Predictions of a model fitted to DFT for known or invented materials (not first-principles results)

| crystal | symmetry | case | theory | remark | result |
|---|---|---|---|---|---|
| non-crystalline Hf$_{0.49}$La$_{0.34}$Si$_{0.17}$O$_{1.83}$ | - | - | ML-r2SCAN+rVV10 | a learned potential made the glass | Young's modulus E 104 GPa |
| tetragonal Ru1 Zn2 Zr3 | P4/mmm | - | ML-DFT (r2SCAN) | - | bulk elastic modulus 133 GPa |
| rhenium in molybdenum at 400 K | - | - | ML-DFT (r2SCAN) | - | Gibbs energy of GB segregation -0.37 eV |
| a-W$_{0.4}$Ni$_{0.37}$P$_{0.13}$B$_{0.1}$ | - | - | ML-DFT (r2SCAN) | a learned potential made the glass; the modulus is about 15% above a fully relaxed glass's | Young's modulus E 193 GPa |
| monoclinic Ho2 O7 Si2(0 1 1) surface | P2$_{1}$/m | from the bulk band edges | ML-hybrid DFT (HSE06) | 4f levels left out | VBM depth below vacuum 8.49 eV |
| Ba2Bi2O5 | P21/c | - | ML-DFT (r2SCAN) | - | ΔH$_{f}$ -2.10 eV atom⁻¹ |
| rhombohedral F1 Se1 Y1 | R3 | - | ML-r2SCAN+D4 | - | ΔH$_{f}$ -3.20 eV atom⁻¹ |
| film of SiS$_{2}$(010) (Ibam) on Pr$_{2}$O$_{3}$(0001) (P$\bar{3}$m1) | - | - | ML-r2SCAN+rVV10 with HSE06 band edges | 4f levels left out | valence band lineup (SiS$_{2}$ measured from Pr$_{2}$O$_{3}$) -0.61 eV |
| film of CaTiO$_{3}$(010) (Pnma) on Cs$_{2}$S(100) (Pnma) | - | - | ML-r2SCAN+rVV10 with HSE06 band edges | - | valence band lineup (CaTiO$_{3}$ measured from Cs$_{2}$S) -2.51 eV |
| hexagonal Ca2 Fe14 P9 Zr1 | P$\bar{6}$ | - | ML-DFT (r2SCAN) | - | bulk elastic modulus 125 GPa |
| La6ReO12 | R-3 | - | ML-DFT (r2SCAN) | - | estimated E$_{gap}$ 0.51 eV |
| ZnO(000$\bar{1}$)–CaBi$_{2}$ interface | - | - | ML-DFT (r2SCAN) | - | interface energy -1.38 J/m^2 |
| SrTiO$_{3}$/NaNbO$_{3}$ interface, (001) orientation, at the in-plane lattice constant of NaTa$_{0.25}$Sb$_{0.75}$O$_{3}$ | - | - | an ML model of a dielectric-dependent hybrid + spin-orbit coupling | this method failed a lab check | conduction band lineup (NaNbO$_{3}$ measured from SrTiO$_{3}$) -0.38 eV |
| rhombohedral O2 Pb1 Sr1 | R$\bar{3}$m | - | ML-r2SCANh | without LO-TO splitting | ω$_{max}$(Γ) 454 cm-1 |
| rhombohedral Be1 Cd1 Gd2 Ge2 O4 | R$\bar{3}$m | - | ML-hybrid DFT (HSE06) | - | estimated E$_{gap}$ 0.88 eV |
| monoclinic Hg1 O16 Pb9 Ti3 | P2$_{1}$ | - | ML-DFT (r2SCAN) | - | high-frequency dielectric constant ε$_{∞}$ (r2SCAN) 5.44 |
| PtPb4 on InGaP2(001) | - | - | ML-r2SCAN with HSE06 band edges | this method failed a lab check | E$_{c}$ − E$_{F}$ at the interface 1.03 eV |
| SiGe (28.125% Ge)/InGaP (37.5% In) interface, (001) orientation, at the in-plane lattice constant of Si$_{0.25}$Ge$_{0.75}$ | - | - | ML-HSE06 + spin-orbit coupling | this method failed a lab check | conduction band lineup (In$_{0.375}$Ga$_{0.625}$P measured from Si$_{0.71875}$Ge$_{0.28125}$) 0.60 eV |
| amorphous Si64Sc26Ti10 oxynitride with 17% N | - | - | ML-DFT (r2SCAN) | a learned potential made the glass | estimated gap with tail states 2.62 eV |
| monoclinic Ga1 Ir1 Zr2 | P2$_{1}$/m | - | ML-DFT (r2SCAN) | - | estimated E$_{gap}$ 0.00 eV |
| Tl$_{3}$Zn in contact with a-SiO$_{2}$ | - | - | ML-DFT (r2SCAN) | a learned potential made the glass; this method failed a lab check | effective work function 3.71 eV |
| YScO$_{3}$(001) (Pnma) deposited on Te$_{3}$SeO$_{8}$(001) (P$\bar{1}$), lattice match 2 | - | - | ML-r2SCAN+rVV10 | this method failed a lab check | work of separation per unit area 0.78 J/m^2 |
| Bi2MgO6 | P42/mnm | Pb on Bi's site | ML-r2SCAN with HSE06 band edges | further charges may be stable | trap level E$_{t}$ − E$_{v}$ (-/0) 0.61 eV |
| trigonal Gd1 K2 O8 Rb1 Ta2 | P$\bar{3}$m1 | - | ML-DFT (r2SCAN) | without LO-TO splitting | ω$_{max}$(Γ) 934 cm-1 |
| hexagonal Al2 Zr1 | P6/mmm | V$_{Al}$ migration, path: the easiest | ML-r2SCAN on a learned potential's paths | - | migration energy barrier 0.58 eV |
| orthorhombic As1 Th2 | Pnma | - | ML-DFT (r2SCAN) | - | shear elastic modulus 36.3 GPa |
| tetragonal Al4 Au5 Ir9 Mn8 | P4/mmm | - | ML-DFT (r2SCAN) | - | estimated E$_{gap}$ 0.00 eV |
| film of Al$_{2}$O$_{3}$(100) (C2/m) on SrCuAs(10$\bar{1}$0) (P6$_{3}$/mmc) | - | - | ML-r2SCAN+rVV10 with HSE06 band edges | - | valence band lineup (Al$_{2}$O$_{3}$ measured from SrCuAs) -4.88 eV |
| rhombohedral Cs3 Na3 Te14 Yb7(10$\bar{1}$1) surface | R$\bar{3}$ | - | ML-r2SCAN+rVV10 | - | WF 4.45 eV |
| LaPr3Be4O10 | R-3 | - | ML-DFT (r2SCAN) | - | static ε$_{r}$ 24.9 |
| orthorhombic Ag3 O2 S2 V1(0 1 0) surface | Cmm2 | from the bulk band edges | ML-hybrid DFT (HSE06) | - | VBM depth below vacuum 6.39 eV |
| TaAlNi4B3C3 | R-3m | (10-11) surface | ML-DFT (r2SCAN) | - | WF 4.87 eV |